A fitted model's guesses for possibly hypothetical materials

- Pb3Y4F18 (P-421c): ML-HSE06 high-frequency dielectric constant 2.7
- Sr0.5Ca0.5TiO3/K0.5Na0.5SbO3 on K0.5Ag0.5NbO3(001): an ML model of a dielectric-dependent hybrid + spin-orbit coupling (remark: this method failed a lab check) VBM of Sr0.5Ca0.5TiO3 relative to K0.5Na0.5SbO3 0.8 eV
- arsenic-antimony-tellurium-selenium glass (5 at.% As, 48 at.% Sb, 26 at.% Te and 21 at.% Se): ML-r²SCAN with HSE06's shift (remark: a learned potential made the glass; this method failed a lab check) estimated Tauc band gap 0.6 eV
- Sr3Al2F12 (Pnnm), S on F's site: ML-r²SCAN with HSE06 band edges (remark: further charges may be stable) (0/1+) thermodynamic transition level above the valence band edge 3.7 eV
- RuTe2(100)/CuInTe2(103) junction: ML-r²SCAN+rVV10 (remark: this method failed a lab check) ideal work of separation 0.9 J m⁻²
- ZnAu2(CP)8·8H2O (P-1): ML-r²SCAN+rVV10 mh* 2.7 m0
- Si(001) contacted by Mo3Ga, with interfacial Ge: ML-r²SCAN with HSE06 band edges (remark: this method failed a lab check) n-SBH 0.5 eV
- Ca3NbO4P (I4/mcm): ML-r2SCAN high-frequency dielectric constant 5.6
- Fm-3m CoSi2(111) on P63mc GaN(0001)A: ML-r²SCAN+rVV10 with HSE06 band edges (remark: this method failed a lab check) n-SBH 1.0 eV
- In4As3Se (I-42m), (102) facet: ML-r²SCAN+rVV10 surface energy per unit area 0.4 J m⁻²
- 1L GaS/As(0001): ML-r²SCAN+rVV10 with HSE06 band edges (remark: this method failed a lab check) n-SBH 0.8 eV
- BaMg2P2 (P-3m1), oxygen incorporated on the phosphorus sublattice: ML-HSE06 (remark: further charges may be stable) (0/1+) thermodynamic transition level above the valence band edge 1.7 eV
- Hf2Tl2N (P-3m1): ML-r2SCAN electron-phonon resistivity at 300 K 21 μΩ-cm
- Se3Ir2Ga5 (P4/mbm): ML-r2SCAN estimated band gap Eg 0.0 eV
- Cu9Si2GeSe6S6 (Cm): ML-HSE06 estimated band gap Eg 0.0 eV
- AlSb(110) contacted by TiN: ML-r2SCAN areal energy density of the interface 1.6 J m⁻²